Surrogate-model predictions

ML-predicted HSE06 hybrid DFT predicts that a defect pair of an As substitutional on Al and a Ca substitutional on Al (As_Al–Ca_Al) in corundum (aluminium oxide) (remark: shallow levels aren't counted) has a charge-state transition level (-1/+1) referenced to the VBM of 4.32 eV.
ML-HSE06 hybrid DFT predicts that a defect pair of a S substitutional on Si and a Ti substitutional on Si (S_Si–Ti_Si) in 4H-carborundum (remark: shallow levels aren't counted) has a charge-state transition level (-1/0) referenced to the VBM of 2.9 eV.
surrogate HSE06 hybrid DFT predicts that C on N's site next to Li on Si's site in beta-Si3N4 (P63/m) (remark: shallow levels aren't counted) has a charge-state transition level (-3/-2) referenced to the VBM of 3.78 eV.
surrogate HSE06 hybrid DFT gives a defect pair of an Ag substitutional on In and a Zn substitutional on In (Ag_In–Zn_In) in cubic indium monophosphide (F-43m) (remark: shallow levels aren't counted) a charge-state transition level (-2/-1) referenced to the VBM of 0.52 eV.
ML-HSE06 hybrid DFT predicts that a defect pair of a Cu substitutional on Ge and a Ga substitutional on Ge (Cu_Ge–Ga_Ge) in quartz-type germanium oxide (remark: shallow levels aren't counted) has a charge-state transition level (-3/-2) referenced to the VBM of 4.25 eV.
ML-estimated HSE06 hybrid DFT predicts that a defect pair of interstitial H and interstitial O (H_i–O_i) in wurtzite aluminium nitride (remark: shallow levels aren't counted) has a charge-state transition level (-3/-1) referenced to the VBM of 4.78 eV.
estimated HSE06 hybrid DFT predicts that Ag on Zr's site next to Al on Hf's site in HfZrO4 (Pc) (an ordered alloy) (remark: shallow levels aren't counted) has a charge-state transition level (-3/-2) referenced to the VBM of 2.07 eV.
surrogate HSE06 hybrid DFT predicts that a defect pair of a Ba substitutional on B and a Si substitutional on B (Ba_B–Si_B) in h-boron nitride (P63/mmc) (remark: shallow levels aren't counted) has a charge-state transition level (0/+1) referenced to the VBM of 1.7 eV.
ML-predicted HSE06 hybrid DFT gives a defect pair of a Sb substitutional on Zr and a Si-on-O antisite (Sb_Zr–Si_O) in zircon-type ZrSiO4 (remark: shallow levels aren't counted) a charge-state transition level (+1/+3) referenced to the VBM of 2.67 eV.
ML-estimated HSE06 hybrid DFT predicts that a defect pair of a Hf substitutional on Al and an In substitutional on Al (Hf_Al–In_Al) in rhombohedral lanthanum aluminum oxide (R-3c) (remark: shallow levels aren't counted) has a charge-state transition level (+1/+2) referenced to the VBM of 0.07 eV.
estimated HSE06 hybrid DFT predicts that a defect pair of a Ca substitutional on Hf and a Mo substitutional on Hf (Ca_Hf–Mo_Hf) in monoclinic hafnium dioxide (P21/c) (remark: shallow levels aren't counted) has a charge-state transition level (-2/-1) referenced to the VBM of 3.75 eV.
ML-predicted HSE06 hybrid DFT gives a F-vacancy complex (F_Ge–V_Ge) in α-germanium (remark: shallow levels aren't counted) a charge-state transition level (-1/0) referenced to the VBM of 0.21 eV.